These calculated values have been blurred a little, so none is exact.

Applied to a defect pair of a tantalum dopant on a hafnium site and a missing zirconium atom (Ta_Hf–v_Zr) in ordered Hf₀.₅Zr₀.₅O₂ (Pc, ordered alloy) (remark: the host may rearrange around Ta_Hf–v_Zr(0); Ta_Hf–v_Zr can rearrange into a lower defect; the host may rearrange around v_Zr(-1); v_Zr can rearrange into a lower defect), approximate hybrid DFT (HSE06) gives the pairing energy (positive if bound) for (Ta_Hf-v_Zr)× from Ta_Hf• + v_Zr′ as 0.30 eV.
Evaluating the pairing energy (positive if bound) for (v_Sb-Hᵢ)× from v_Sb′ + Hᵢ• for a vacancy of Sb next to interstitial H in zinc-blende GaSb (F-43m) (remark: v_Sb–H_i can rearrange into a lower defect; v_Sb(-1) can rearrange into a lower defect; v_Sb can rearrange into a lower defect) with approximate DFT (r2SCAN) gives 2.00 eV.
The approximate PBE0 result for the pairing energy (positive if bound) for (v_Si-Hᵢ)• from v_Si× + Hᵢ• of a vacancy of Si next to interstitial H in Si2N2O (Cmc21) (remark: the host may rearrange around v_Si–H_i(+1); v_Si can rearrange into a lower defect) is 2.05 eV.
The pairing energy (positive if bound) for (C_B-Hᵢ)•• from C_B• + Hᵢ• for a defect pair of a carbon dopant on a boron site and hydrogen at an interstitial site (C_B–Hᵢ) in boron nitride (F-43m), according to approximate hybrid DFT (HSE06), is about -0.60 eV.
The segregation energy per defect that approximate LDA (VASP, on a learned potential's structure) assigns to a Σ5(310) grain boundary in W with B in hole 1 and B in hole 2 is about -3.61 eV.
In this work, the pairing energy (positive if bound) for (Mg_Al-v_N)× from Mg_Al′ + v_N• for a defect pair of a magnesium dopant on an aluminum site and a missing nitrogen atom (Mg_Al–v_N) in wurtzite aluminum nitride at the approximate hybrid DFT (HSE06) level is 1.57 eV.
For reference, the approximate hybrid DFT (HSE06) pairing energy (positive if bound) for neutral defects for a defect pair of a silicon dopant on a gallium site and hydrogen at an interstitial site (Si_Ga–Hᵢ) in zinc-blende gallium arsenide (F-43m) is about 1.23 eV.
For As in a void of the film (site 1, with 3 Ti and 5 Ge as neighbours) at a contact of amorphous Ti0.50Ge0.50 on Ge, sample 1, the segregation energy relative to the bulk at the approximate r2SCAN (VASP, unrelaxed, k points: 4) level of theory is about 0.3 eV.
Using approximate DFT (r2SCAN), we find that the unrelaxed W_sep for the a-Al₂O₃–SrTi interface (remark: a learned potential made the glass) is about 2.5 J m⁻².
For the energy of the highest saddle point for an impurity jump of Sn migration by the vacancy mechanism in TiN (Fm-3m, rock-salt, on Ti's site, paired with a vacancy of Ti), approximate DFT (r2SCAN) yields about 2.29 eV.
Applied to a defect pair of a chlorine dopant on a sulfur site and a chlorine dopant on a sulfur site (Cl_S–Cl_S) in zinc-blende ZnS (remark: the host may rearrange around Cl_S–Cl_S(0)), approximate hybrid DFT (HSE06) gives the metastable (0/+) donor level below the conduction band as 1.05 eV.
We consider a defect pair of a lanthanum dopant on a hafnium site and a scandium dopant on a hafnium site (La_Hf–Sc_Hf) in m-hafnium oxide (remark: the host may rearrange around La_Hf–Sc_Hf(0)), for which the approximate hybrid DFT (HSE06) pairing energy (positive if bound) for neutral defects is 1.63 eV.
Applied to substitutional Se on Si site 5, coordinated by 4 Ti and 2 Si, in atomic layer 1 of the Si₀.₅Ge₀.₅/amorphous Ti₀.₅₀(Si,Ge)0.50 interface (wide sample 4), approximate r2SCAN (VASP, relaxed) gives the segregation energy relative to the bulk as -1.39 eV.
Approximate DFT (r2SCAN) | the a-Al₂O₃–crystalline AlV interface, interfacial oxygen 4.5 nm⁻² (remark: a learned potential made the glass) | unrelaxed W_sep | about 2.56 J m⁻²
Note on Si on Al's site next to interstitial H in alpha-Al2O3 (R-3c): metastable (+/2+) double donor level above the valence band with approximate hybrid DFT (HSE06) is 5.5 eV.
Density functional theory with approximate r2SCAN with HSE06 band edges puts the E_F − E_v at the interface for the Cr₃Ge/AlP(110) contact (remark: this method failed its lab check) at 1.31 eV.
According to approximate hybrid DFT (HSE06), the pairing energy (positive if bound) for neutral defects for Ga on Si's site next to Ga on Si's site in α-quartz SiO2 (P3221) equals about 0.92 eV.
